Estimated by a model fitted to DFT

[ML-predicted r2SCAN+rVV10] Pnma HfSi(110) on Fm-3m NaF(100) (remark: this method failed a lab check: work of separation): ideal work of separation = 0.67 J m⁻²